strontium lutetium rhodium oxide Sr3LuRhO6 in R-3c, T = 300 K
functional: ML-DFT (r2SCAN)
lattice contribution to thermal conductivity in the isotopically pure limit: 5.8 W m-1 K-1

Al2H3F3 in P1, temperature: 300
functional: ML-DFT (r2SCAN)
average lattice thermal conductivity κ_L at 300 K without isotope scattering (Boltzmann transport equation, r2SCAN): 18.8 W m-1 K-1

BeGaAlSiN4 in Pc, at 300 K
functional: ML-DFT (r2SCAN)
lattice contribution to thermal conductivity in the isotopically pure limit: 81 W m-1 K-1

Tl2AgAsS4 in Pmn21
functional: ML-DFT (r2SCAN)
average lattice thermal conductivity κ_L at 300 K without isotope scattering (Boltzmann transport equation, r2SCAN): 0.321 W m-1 K-1

CdSrOS in P63mc, T = 300 K
functional: ML-DFT (r2SCAN)
lattice contribution to thermal conductivity in the isotopically pure limit: 4.6 W m-1 K-1

bismuth titanium fluoride Bi8TiF6 in Cc, T = 300 K
functional: ML-DFT (r2SCAN)
lattice contribution to thermal conductivity in the isotopically pure limit: 0.77 W m-1 K-1

PtSnO6C in Pmn21, T = 300 K
functional: ML-DFT (r2SCAN)
lattice contribution to thermal conductivity in the isotopically pure limit: 13.0 W m-1 K-1

iron gallium rhodium oxide FeGaRh2O6 in Pmmn, T = 300 K
functional: ML-r2SCAN+U
lattice contribution to thermal conductivity in the isotopically pure limit: 21.4 W m-1 K-1

K2Zn3Bi2Se10 in P4/nmm, temperature: 300
functional: ML-r2SCAN+rVV10
average lattice thermal conductivity κ_L at 300 K without isotope scattering (Boltzmann transport equation, r2SCAN): 0.63 W m-1 K-1

ZnBaOS in Pca21, T = 300 K
functional: ML-DFT (r2SCAN)
lattice contribution to thermal conductivity in the isotopically pure limit: 2.42 W m-1 K-1

HgAg2GeTeS3 in Cm, T = 300 K
functional: ML-DFT (r2SCAN)
lattice contribution to thermal conductivity in the isotopically pure limit: 0.36 W m-1 K-1

potassium sodium gallium phosphide K2NaGaP2 in Ibam, temperature: 300
functional: ML-r2SCAN+rVV10
average lattice thermal conductivity κ_L at 300 K without isotope scattering (Boltzmann transport equation, r2SCAN): 2.63 W m-1 K-1

CaBiSe2Br in C2/m, temperature: 300
functional: ML-r2SCAN+rVV10
average lattice thermal conductivity κ_L at 300 K without isotope scattering (Boltzmann transport equation, r2SCAN): 1.31 W m-1 K-1

LaSb4Pb6F29 in Fmm2
functional: ML-DFT (r2SCAN)
average lattice thermal conductivity κ_L at 300 K without isotope scattering (Boltzmann transport equation, r2SCAN): 0.60 W m-1 K-1

CaBeO2 in Pbca, temperature: 300
functional: ML-DFT (r2SCAN)
average lattice thermal conductivity κ_L at 300 K without isotope scattering (Boltzmann transport equation, r2SCAN): 3.6 W m-1 K-1

Cs2CN2 in Immm, temperature: 300
functional: ML-DFT (r2SCAN)
average lattice thermal conductivity κ_L at 300 K without isotope scattering (Boltzmann transport equation, r2SCAN): 1.01 W m-1 K-1

CoSeF in C2/m, at 300 K
functional: ML-r2SCAN+rVV10
lattice contribution to thermal conductivity in the isotopically pure limit: 10.2 W m-1 K-1

KNiMoO4F in C2/c
functional: ML-DFT (r2SCAN)
average lattice thermal conductivity κ_L at 300 K without isotope scattering (Boltzmann transport equation, r2SCAN): 1.77 W m-1 K-1

Mg2CdO3 in Fdd2
functional: ML-r2SCAN+rVV10
average lattice thermal conductivity κ_L at 300 K without isotope scattering (Boltzmann transport equation, r2SCAN): 12.7 W m-1 K-1

MgGdO(BO3) in Pnma, temperature: 300
functional: ML-DFT (r2SCAN)
average lattice thermal conductivity κ_L at 300 K without isotope scattering (Boltzmann transport equation, r2SCAN): 3.7 W m-1 K-1

Li2RbKSe3S2 in P1, T = 300 K
functional: ML-r2SCAN+rVV10
lattice contribution to thermal conductivity in the isotopically pure limit: 0.67 W m-1 K-1

FeAsO2F2 in C2/c, T = 300 K
functional: ML-r2SCAN+U
lattice contribution to thermal conductivity in the isotopically pure limit: 5.8 W m-1 K-1

MgBe2Te3 in Cmc21, temperature: 300
functional: ML-DFT (r2SCAN)
average lattice thermal conductivity κ_L at 300 K without isotope scattering (Boltzmann transport equation, r2SCAN): 18.6 W m-1 K-1

barium calcium telluride BaCa4Te5 in C2/m, T = 300 K
functional: ML-r2SCAN+rVV10
lattice contribution to thermal conductivity in the isotopically pure limit: 4.1 W m-1 K-1

Sc2LiCsSi2O8 in P21, temperature: 300
functional: ML-DFT (r2SCAN)
average lattice thermal conductivity κ_L at 300 K without isotope scattering (Boltzmann transport equation, r2SCAN): 2.79 W m-1 K-1

magnesium tin oxide MgSnO3 in P21/c
functional: ML-DFT (r2SCAN)
average lattice thermal conductivity κ_L at 300 K without isotope scattering (Boltzmann transport equation, r2SCAN): 8.0 W m-1 K-1

YAlGeO5 in Pbam
functional: ML-DFT (r2SCAN)
average lattice thermal conductivity κ_L at 300 K without isotope scattering (Boltzmann transport equation, r2SCAN): 11.4 W m-1 K-1

Rb2Mg2SbAs in Pnna
functional: ML-r2SCAN+rVV10
average lattice thermal conductivity κ_L at 300 K without isotope scattering (Boltzmann transport equation, r2SCAN): 1.81 W m-1 K-1

Mg2Sc2Te5 in C2/c, at 300 K
functional: ML-r2SCAN+rVV10
lattice contribution to thermal conductivity in the isotopically pure limit: 2.02 W m-1 K-1

Ga2CS in I-42d
functional: ML-DFT (r2SCAN)
average lattice thermal conductivity κ_L at 300 K without isotope scattering (Boltzmann transport equation, r2SCAN): 30.2 W m-1 K-1

barium rhodium sulfide BaRh2S4 in P21/c, T = 300 K
functional: ML-DFT (r2SCAN)
lattice contribution to thermal conductivity in the isotopically pure limit: 2.55 W m-1 K-1

CaMgSc4S8 in R3m, temperature: 300
functional: ML-DFT (r2SCAN)
average lattice thermal conductivity κ_L at 300 K without isotope scattering (Boltzmann transport equation, r2SCAN): 4.4 W m-1 K-1